amorphous ZrO2–crystalline Zr3Pb interface, interfacial oxygen 4.5 nm⁻²; ML-r²SCAN (remark: a learned potential made the glass; this method failed a lab check); eWF: 3.54 eV
amorphous SiO2–TlBa interface; ML-r²SCAN (remark: a learned potential made the glass; this method failed a lab check); eWF: 2.86 eV
amorphous ZrO2–Sb3Pb interface; ML-r²SCAN (remark: a learned potential made the glass; this method failed a lab check); eWF: 4.42 eV
amorphous HfSiO4–Sn3Pt interface, interfacial oxygen 2 nm⁻²; ML-r²SCAN (remark: a learned potential made the glass; this method failed a lab check); eWF: 4.88 eV
amorphous Al2O3–W3Ti interface; ML-r²SCAN (remark: a learned potential made the glass; this method failed a lab check); eWF: 3.87 eV
amorphous HfO2–V3La interface; ML-r²SCAN (remark: a learned potential made the glass; this method failed a lab check); eWF: 3.32 eV
amorphous ZrO2–Au3Pt interface; ML-r²SCAN (remark: a learned potential made the glass; this method failed a lab check); eWF: 4.97 eV
amorphous HfO2–BaLa interface; ML-r²SCAN (remark: a learned potential made the glass; this method failed a lab check); eWF: 3.24 eV
amorphous ZrO2–largely disordered Lu3Ru interface, interfacial oxygen 4.5 nm⁻²; ML-r²SCAN (remark: a learned potential made the glass; this method failed a lab check); eWF: 3.44 eV
amorphous Al2O3–VSi interface, interfacial oxygen 4.5 nm⁻²; ML-r²SCAN (remark: a learned potential made the glass; this method failed a lab check); eWF: 4.51 eV
amorphous Al2O3–crystalline ScN interface, interfacial oxygen 4.5 nm⁻²; ML-r²SCAN (remark: a learned potential made the glass; this method failed a lab check); eWF: 4.63 eV
amorphous ZrO2–crystalline Mo3ScN4 interface; ML-r²SCAN (remark: a learned potential made the glass; this method failed a lab check); eWF: 3.72 eV